Estimates, from a fitted model

Each compound, then its ML-estimated Debye temperature Θ_D [K]
CGaRe2Sc: 325
GdHg2: 168
Zr4Fe2O (Fd-3m): 312
Ta0.9Ru1.1: 298
KCuSb: 219
Sm3Fe29Si4B10: 498
Cr10Co10Pd40Rh40: 364
PbHo2PdO5 (No. 127): 330